According to ML-r²SCAN, the (110) surface plane of BaMnSc2S5 in #58 has a γ_surf of 0.71 J/m2.